Estimated by a model fitted to DFT

Task: estimate the ML-estimated r2SCAN+rVV10 result for the PdCu3(100) [Pm-3m]/MoSi2(001) [I4/mmm] interface.
Answer: ideal work of separation 3.86 J m⁻²

Q: What does ML-estimated r2SCAN+rVV10 give for Fm-3m Ag(100) on P-3m1 AgScSe2(10-10) (remark: this method failed a lab check: work of separation)?
A: The ideal work of separation is 1.13 J m⁻².

Q: What does ML-estimated r2SCAN+rVV10 give for the NiB(010) [Cmcm]/YAg(111) [Pm-3m] interface?
A: The ideal work of separation is 2.71 J m⁻².

Q: What does ML-estimated r2SCAN+rVV10 give for the W(100) [Im-3m]/CdS(11-20) [P6_3mc] interface (remark: this method failed a lab check: work of separation)?
A: The ideal work of separation is 2.52 J m⁻².

Task: estimate the ML-estimated r2SCAN+rVV10 result for the Cu2GeTe3(101) [Imm2]/Sb2Te(0001) [P-3m1] interface.
Answer: ideal work of separation 0.56 J m⁻²

Task: estimate the ML-estimated r2SCAN+rVV10 result for the FePd(101) [P4/mmm]/Cu(111) [Fm-3m] interface.
Answer: ideal work of separation 3.28 J m⁻²

Task: estimate the ML-estimated r2SCAN+rVV10 result for the ZrTe3(001) [P2_1/m]/MnIr(110) [P4/mmm] interface.
Answer: ideal work of separation 1.8 J m⁻²

Task: estimate the ML-estimated r2SCAN+rVV10 result for Fm-3m CsH(100) on Fm-3m Cs2GeF6(111).
Answer: ideal work of separation 0.21 J m⁻²

Task: estimate the ML-estimated r2SCAN+rVV10 result for the TaN(10-10) [P-6m2]/ZnS(10-10) [P6_3mc] interface (remark: this method failed a lab check: work of separation).
Answer: ideal work of separation 0.44 J m⁻²

Q: What does ML-estimated r2SCAN+rVV10 give for Pm-3m TmAu(110) on P-31m Ta2N(10-10)?
A: The ideal work of separation is 3.04 J m⁻².

Task: estimate the ML-estimated r2SCAN+rVV10 result for Pb(001) on TiC(110) (rock salt structure) (remark: this method has passed no lab check, and failed one on pairs that react).
Answer: ideal work of separation 1.91 J m⁻²

Q: What does ML-estimated r2SCAN+rVV10 give for the CaZrO3(010) [Pnma]/NdS2(010) [P2_1/c] interface?
A: The ideal work of separation is 1.18 J m⁻².